formula & space group & theory & result \\
\hline
Nb3MoO10 & P1, no. 1 & ML-r²SCAN+rVV10 & largest atom-resolved magnetic moment 0.44 μB \\
CaZr3Co32B14 & Fm-3m, no. 225 & ML-r²SCAN & imaginary part of the interband dielectric function at 1 eV 42.7 \\